| Formula | Symmetry | Method | Modulus of rigidity [GPa] |
|---|---|---|---|
| GaRhMn4 | C2/m | ML-r2SCAN | 62 |